Neural-network predictions for real and hypothetical materials (not calculations)

## amorphous Te63Se29W8
ML-r2SCAN+rVV10 results
remark: a learned potential made the glass
Young's modulus: 18.9 GPa

## amorphous Al62Ti38 oxide
ML-r2SCAN+rVV10 results
remark: a learned potential made the glass
Young's modulus: 147 GPa